Estimates for ideal, clean interfaces

With ML-predicted r²SCAN+rVV10, we obtain for P-3m1 Ni2In3(10-10) on P6/mmm NbB2(11-20) a work of separation per unit area of 2.9 J m⁻². With ML-predicted r²SCAN+rVV10, we obtain for Pmn21 Ag3PS4(100) on Fm-3m MgO(100) a work of separation per unit area of 0.57 J m⁻². With ML-predicted r²SCAN+rVV10, we obtain for ZnTe(100) grown on RbCaF3(100) a work of separation per unit area of 0.58 J m⁻². With ML-predicted r²SCAN+rVV10, we obtain for the MnP-structured PtSi(210)/Ni(001) interface (remark: this method has passed no lab check, and failed one on pairs that react) an interface separation energy of 3.51 J m⁻². With ML-predicted r²SCAN+rVV10, we obtain for MnAl(201) grown on LaAsTe(001) (remark: this method failed a lab check: work of separation) a work of separation per unit area of 1.5 J m⁻². With ML-predicted r²SCAN+rVV10, we obtain for Fdd2 Au2O3(010) on P3221 SiO2(10-10) a work of separation per unit area of 2.68 J m⁻². Calculations on Si(100) grown on HfGeTe4(010) with ML-predicted r²SCAN+rVV10 yield a work of separation per unit area of 1.02 J m⁻². Calculations on CuInTe2(110) grown on rhombohedral GeTe(11-20) with ML-predicted r²SCAN+rVV10 yield a work of separation per unit area of 0.7 J m⁻². Calculations on HfMo2(100) grown on Nb3Te4(10-10) with ML-predicted r²SCAN+rVV10 yield a work of separation per unit area of 2.56 J m⁻². With ML-predicted r²SCAN+rVV10, we obtain for Ca(001) on Ta2O5(100) (B-type pentoxide structure) (remark: this method failed a lab check: a work of adhesion's change between two substrates) an interface separation energy of 1.74 J m⁻². With ML-predicted r²SCAN+rVV10, we obtain for Pd2Si(0001) grown on Cs2GeF6(111) (remark: this method failed a lab check: work of separation) a work of separation per unit area of 0.36 J m⁻². Calculations on Zr(0001) grown on YI3(0001) with ML-predicted r²SCAN+rVV10 (remark: this method failed a lab check: work of separation) yield a work of separation per unit area of 0.61 J m⁻². With ML-predicted r²SCAN+rVV10, we obtain for Pm-3m ZrRu(100) on Fm-3m YH2(111) a work of separation per unit area of 3.34 J m⁻². Calculations on TaAs2(20-1) grown on Y6WO12(11-20) with ML-predicted r²SCAN+rVV10 (remark: this method failed a lab check: work of separation) yield a work of separation per unit area of 0.83 J m⁻². With ML-predicted r²SCAN+rVV10, we obtain for AlF3(10-11) grown on BaAgSb(0001) a work of separation per unit area of 0.55 J m⁻². Calculations on Fm-3m Ag(111) on Pm-3m Ni3Ge(111) with ML-predicted r²SCAN+rVV10 yield a work of separation per unit area of 2.61 J m⁻². With ML-predicted r²SCAN+rVV10, we obtain for Ce(111) on Ta2Si(112) (CuAl2 structure) (remark: this method has passed no lab check, and failed one on pairs that react) an interface separation energy of 3.34 J m⁻². With ML-predicted r²SCAN+rVV10, we obtain for NiB(010) grown on PtGe2(110) a work of separation per unit area of 1.76 J m⁻². With ML-predicted r²SCAN+rVV10, we obtain for P63/mmc Nb2AlC(0001) on P-31m Ta2N(0001) a work of separation per unit area of 6.09 J m⁻². Calculations on NdGa2(0001) grown on SnS2(0001) with ML-predicted r²SCAN+rVV10 (remark: this method failed a lab check: work of separation) yield a work of separation per unit area of 2.8 J m⁻². Calculations on Ni2In3(0001) grown on BaZnOS(001) with ML-predicted r²SCAN+rVV10 (remark: this method failed a lab check: work of separation) yield a work of separation per unit area of 0.64 J m⁻². Calculations on Sr3As4(110) grown on CdSnAs2(100) with ML-predicted r²SCAN+rVV10 yield a work of separation per unit area of 0.94 J m⁻². Calculations on R-3m KSmS2(10-14) on Fm-3m KI(110) with ML-predicted r²SCAN+rVV10 yield a work of separation per unit area of 0.29 J m⁻². With ML-predicted r²SCAN+rVV10, we obtain for YbIn(111) grown on TiW(111) [bcc (111)] a work of separation per unit area of 2.8 J m⁻².